All values below are estimates from a machine-learned model of what the named method would give, not calculations or measurements. Some random noise has been added.

The surrogate HSE06 result for the binding energy (positive if they attract) (between neutral defects) of the Sc interstitial adjacent to substitutional Hf (Sc_i–Hf_Si) in Si (silicon) is 1.05 eV.
Surrogate r2SCAN puts the segregation energy (best interface site versus semiconductor bulk, negative values favour pile-up) for tin on a host lattice site at the buried interface of Cr-covered Si(111) (remark: an idealized interface) at about -0.2 eV.
The work of separation for the TiN(001)/Mo-ended CuAl2-structured Mo2B(001) boundary decorated with titanium impurities at 1.2e15 cm⁻² (remark: not checked against measurements), according to surrogate r2SCAN, is 2.7 J/m2.
Surrogate r2SCAN+rVV10 predicts the relaxed work of separation (cost per unit area of detaching the film, with the impurity on the more favourable face) for TiAl(101) on rock salt-structured CaO(001) with 4.4e14 fluorine atoms per square centimetre trapped beneath the film (remark: this method failed a lab check: a work of adhesion's change between two substrates) to be 0.8 J/m2.
